| crystal | space group | case | functional | surface energy [J/m²] |
|---|---|---|---|---|
| N8 W2 Zr3 | Cmce | (100)-oriented surface | ML-DFT (r2SCAN) | 1.3 |
| Er1 H6 Mn2 Ru1 | P2_1/c | (11-1)-oriented surface | ML-DFT (r2SCAN) | 0.9 |
| Al5 Ni3 O16 Zn4 | P1 | (001)-oriented surface | ML-DFT (r2SCAN) | 1.5 |
| Mn2 O6 Sn1 | C2/m | (201)-oriented surface | ML-DFT (r2SCAN) | 1.0 |